ML estimates for materials that may not exist (not simulated directly).

Calculations on the 4H-SiC(000-1)–Cr3Si interface with ML-DFT-r2SCAN yield an interfacial energy of 2.74 J m-2.

With ML-HSE06 + spin-orbit coupling, we obtain for In0.125Ga0.875As/Al0.3125Ga0.6875As0.9375Sb0.0625, strained to InP (001) (remark: this method failed a lab check) a valence band offset of the first layer with respect to the second layer of 0.08 eV.